{"formula": "BaAs", "sg": "P-62m, #189", "case": "at a temperature of 300 K", "xc": "ML-r²SCAN+rVV10", "phonon thermal conductivity for a grain size of 100 nm [W/(m K)]": 1.67}
{"formula": "In2Mg3Se6", "sg": "R-3m, #166", "case": "at a temperature of 300 K", "xc": "ML-DFT (r2SCAN)", "phonon thermal conductivity for a grain size of 100 nm [W/(m K)]": 2.02}
{"formula": "Hf2PuCeF14", "sg": "P2_12_12_1, #19", "case": "at a temperature of 300 K", "xc": "ML-r²SCAN+U", "phonon thermal conductivity for a grain size of 100 nm [W/(m K)]": 0.85}
{"formula": "TaVO4", "sg": "P21/c", "case": "at 300 K", "xc": "ML-r²SCAN+U", "phonon thermal conductivity for a grain size of 100 nm [W/(m K)]": 7.5}
{"formula": "SiHg6GeO7", "sg": "P-6m2", "case": "at 300 K", "xc": "ML-DFT (r2SCAN)", "phonon thermal conductivity for a grain size of 100 nm [W/(m K)]": 1.05}
{"formula": "SbB2O3F3", "sg": "P2_1, #4", "case": "at a temperature of 300 K", "xc": "ML-r²SCAN+rVV10", "phonon thermal conductivity for a grain size of 100 nm [W/(m K)]": 1.44}
{"formula": "MgCr2O7 (magnesium dichromate)", "sg": "R-3m, #166", "case": "at a temperature of 300 K", "xc": "ML-DFT (r2SCAN)", "phonon thermal conductivity for a grain size of 100 nm [W/(m K)]": 1.46}
{"formula": "AlInZnS4", "sg": "I-4, #82", "case": "at a temperature of 300 K", "xc": "ML-DFT (r2SCAN)", "phonon thermal conductivity for a grain size of 100 nm [W/(m K)]": 4.04}